Estimates from a network trained on simulations (not first-principles results):

ML-DFT-r2SCAN gives Mg3Ta2Al5V30 (space group P-43m) a real dielectric function ε1(633 nm) of -1.8.
ML-r²SCAN+rVV10 predicts that SrHf4S8 (space group C2/m, no. 12) has an intensity reflection coefficient at 633 nm of 13.0 %.
ML-DFT-r2SCAN predicts that Hf2AlCu3In2 (space group P3m1, no. 156) has a minimum principal-axis bare plasma energy ħω_p,min of 2.49 eV.
ML-r²SCAN+rVV10 shifted to the HSE06 gap gives C8H16SrO9P2 (space group C2/c) a threshold energy for direct absorption of 10 per micrometer of 5.79 eV.